Note: every value here is a machine-learned estimate of the named method's result; none was calculated or measured. Some random noise has been added.

Within surrogate HSE06, the association energy (neutral pair from neutral constituents, isolated defects minus complex) for silicon-site vanadium paired with a fluorine interstitial in zinc-blende Si<sub>0.5</sub>Ge<sub>0.5</sub> (chemically ordered alloy) comes to about 2.13 eV.
Question: For the Y–La complex (Y_Si–La_Ge) in zinc blende SiGe (alloy with ordered site occupancy), what is the Eb for neutral defects (> 0 is attractive) in surrogate HSE06? Answer: 2.5 eV.
For Ti at an interstitial site trapped by the vacancy-dopant cluster SbV in germanium (Ge), surrogate HSE06 gives the trap binding energy (last interstitial only, all species neutral, positive if trapped) as 2.5 eV.
With the surrogate HSE06 functional, the binding energy (positive if they attract) (between neutral defects) for an Al–H defect pair (Al_i–H_Ge) in diamond-cubic germanium (Fd-3m, #227) works out to about 3.9 eV.
Evaluating the interstitial-to-cluster binding energy for elemental silicon (Si) containing a single F interstitial attached to a vacancy with four Zn on neighbouring lattice sites (remark: all defects neutral) with surrogate HSE06 gives 2.9 eV.
For the binding energy (positive if they attract) (between neutral defects) of the Cl-B pair (Cl_Si–B_i) in diamond cubic silicon (Fd-3m), surrogate HSE06 yields 3.8 eV.
The surrogate HSE06 result for the capture energy (drop in energy on adding one neutral interstitial to the neutral cluster) of the Sc interstitial held at the dopant-decorated vacancy Se4V in diamond cubic Si (Fd-3m) is about 1.3 eV.
The surrogate HSE06 data give the interstitial trapping energy for a monovacancy with four Sb substituted in its first shell in diamond-cubic Ge (Fd-3m) after capturing C at an interstitial site (remark: all defects neutral) as 0.8 eV.
We consider a complex of one vacancy and one Mg and one Bi on adjoining lattice sites in germanium (remark: all defects neutral), for which the surrogate HSE06 total cluster binding energy is about 3.71 eV.
For the dopant-decorated vacancy BeSeV in Ge (remark: all defects neutral), the total cluster binding energy expected from surrogate HSE06 is about 3.29 eV.
Checked the surrogate HSE06 binding energy (positive if they attract) (between neutral defects) for the Nb_Si–Cd_Ge complex in zinc-blende Si0.5Ge0.5 (atomically ordered alloy) and got 1.65 eV.
If you need the association energy for neutral defects (positive means attraction) for the complex formed by Cr at an interstitial site and C at an interstitial site in zinc-blende Si₀.₅Ge₀.₅ (ordered alloy structure), surrogate HSE06 gives about 1.8 eV.
If surrogate HSE06 is used for the Sr-Re pair (SrSi–ReSi) in diamond cubic Si (Fd-3m, #227), the resulting binding energy (positive if they attract) (between neutral defects) is 2.1 eV.
Modelling the complex formed when an extra Sc atom between lattice sites joins the vacancy-centred Sb2V cluster in diamond cubic silicon with surrogate HSE06, one finds that the attachment energy (one extra neutral interstitial joining a neutral cluster, positive if bound) is 3.03 eV.
In this work, the trapping energy (energy released when the neutral cluster binds one more neutral interstitial) for one Cu atom in an interstitial position bound to the Ga3V cluster in Si at the surrogate HSE06 level is about 2.22 eV.
The surrogate HSE06 interstitial binding energy (relative to the existing neutral cluster and a distant neutral interstitial, positive if bound) for a monovacancy with three Be substituted in its first shell in diamond-cubic Ge (Fd-3m) with a single Mo interstitial attached is 2.3 eV.
What does surrogate HSE06 give for the pair binding energy (neutral pair from neutral constituents, isolated defects minus complex) of the Zr-B pair (Zr_Ge–B_Ge) in zinc-blende Si₀.₅Ge₀.₅ (an ordered alloy)? about 0.0 eV.
The predicted pair binding energy (positive if bound) for neutral pair from neutral constituents for In on Si's site next to Pd on Si's site in diamond cubic Si (Fd-3m), using surrogate HSE06, is 0.41 eV.
